Estimated by a model fitted to DFT

When Pmmn Cu3Al(001) on R-3m LiPb(11-20) is calculated with surrogate r²SCAN+rVV10, the work of separation W_sep is 1.72 J/m².
When cubic LuS(100) with a bcc Nb(100) overlayer is calculated with surrogate r²SCAN+rVV10, the work of separation W_sep is 2.19 J/m².